Approximate values from a learned model for known or invented materials (not calculations):

| crystal | space group | case | functional | remark | result |
|---|---|---|---|---|---|
| β-Ga2O3 (010) contacted by ErZn12 | - | - | ML-r²SCAN with HSE06 band edges | this method failed a lab check; 4f levels left out | n-SBH 0.43 eV |
| silicon (110) contacted by Nb2AlC | - | - | ML-r²SCAN with HSE06 band edges | this method failed a lab check | n-SBH 0.28 eV |
| rhombohedral CrGeMnO7 | R-3 | - | ML-r²SCAN+U+rVV10 | - | shear modulus 46.5 GPa |
| tetragonal BiKO6Sn | P4mm | - | ML-r2SCAN meta-GGA | - | B0 76 GPa |
| monoclinic Bi2Pt3S2 | C2/m | (100)-oriented surface | an ML model of the study of adsorption in HSE06 (starting from r²SCAN's structures) | - | E_ads(H) from HSE06 -0.10 eV |
| crystalline HfAlC2/a-SiO2 stack | - | - | ML-r2SCAN meta-GGA | a learned potential made the glass | work of separation W_sep without relaxation 2.16 J/m² |
| hexagonal Cu2HfO3 | P63/mcm | - | ML-r²SCAN+U and HSE06 | - | static dielectric constant ε0 10.9 |
| amorphous tungsten-germanium-selenium (12 at.% W, 19 at.% Ge and 69 at.% Se) | - | - | ML-r²SCAN+rVV10 | a learned potential made the glass | ρ 4.71 g/cm3 |
| tetragonal AsO5V | P4/nmm | (001)-oriented surface | ML-r2SCAN meta-GGA | - | ionization potential (IP) 8.60 eV |
| bazirite (BaO9Si3Zr) | - | neutral vacancy on the barium sublattice, Ba-rich growth conditions | ML-r2SCAN meta-GGA | - | defect formation enthalpy ΔHf 11.86 eV |
| β-AlInxGa1−xO3 (x = 0.25)/β-Al0.5In0.25Ga1.25O3 interface grown on β-AlIn0.25Ga0.75O3(010) | - | - | an ML model of a dielectric-dependent hybrid+SOC | this method failed a lab check | valence-band edge of β-AlIn0.25Ga0.75O3 above that of β-Al0.5In0.25Ga1.25O3 -0.19 eV |
| CuSnP | P21/c | - | ML-r2SCAN meta-GGA | - | free-carrier plasma frequency 2.29 eV |
| triclinic AlCa5NbO25Si5Sn3 | P-1 | - | ML-HSE06 hybrid DFT | - | predicted VBM–CBM gap 5.28 eV |
| CuAu (101)/baddeleyite-structured zirconia (−111) stack | - | - | ML-r²SCAN+rVV10 | this method failed a lab check | ideal work of separation (W_sep) 0.89 J/m² |
| chromium (110)/zinc oxide (10−10) stack | - | - | ML-r²SCAN+rVV10 with HSE06 band edges | - | n-SBH -0.25 eV |
| Ca2Si | Pnma | Li on Ca's site | ML-HSE06 hybrid DFT | further charges may be stable | (0/+) donor level above the valence band 0.01 eV |